ML-r2SCAN predicts that Sr2Si5Ni18As5 (P63/mmc) has an interband contribution to ε_2 at 0.5 eV of 69.

ML-r²SCAN+rVV10 gives AuInSe2 (P42/m) (at 300 K) a volumetric specific heat at constant volume of 1.31 MJ/(m³ K).

ML-r²SCAN + spin-orbit coupling gives Sb2Te2O7 (C2/m) a conduction band spin splitting parameter α_c of 0.0000 eV Å.

ML-r2SCAN predicts that TiNiRuPt (Pmmm) has a spin polarization of the current of -16 %.

ML-r2SCAN gives La6CuAl5 (Cmmm) a mean sound speed of 2.43 km s⁻¹.

ML-r²SCAN shifted to the HSE06 gap predicts that Rb2NaGaH6 (Fm-3m) has an index of refraction at 589 nm of 1.85.

ML-r2SCAN gives sodium zinc arsenate (NaZnAsO4) (P21/c) a vibrational free energy F_vib at T = 298 K of 33 meV per atom.

ML-r²SCAN+rVV10 predicts that an Y2C(0001)/Nb2C(100) junction has a work function of the film minus that of the substrate of 0.44 eV.

ML-r²SCAN+rVV10 and r²SCAN predicts that B2SbP (I-42d) has a max. longitudinal piezo coefficient d of 0.5 pC/N.

ML-r2SCAN gives Pd8PtCu2 (C2/m) a Young's modulus of elasticity of 154 GPa.

ML-r2SCAN predicts that Ti2WMn3 (P4/mmm) has a mean atomic volume of 13.1 Å³/atom.

ML-r2SCAN gives ZrSn2 (Fddd) a resistivity–mean free path product along the worst axis of 19.2 ×10⁻¹⁶ Ω m².

ML-r²SCAN+rVV10 predicts that a hexagonal NbN(10-11)/Ti5Si4(001) junction has a work function of the film minus that of the substrate of -0.24 eV.

ML-r2SCAN predicts that Li3Zr6Ge3Te2Ir2 (Pm) has a maximum plasma energy ħω_p of 2.68 eV.

ML-r²SCAN with HSE06 band edges predicts that a C-for-N substitution in aluminum nitride (AlN) (P63mc) (in the growth regime where the defect forms most readily) (remark: further charges may be stable) has a formation energy in the +2 charge state with the Fermi level at the valence band maximum of 1.25 eV.

ML-r2SCAN gives RbCo3O4 (Ccce) (at 300 K) a phonon frequency below which 50% of the heat is carried of 70.7 cm^-1.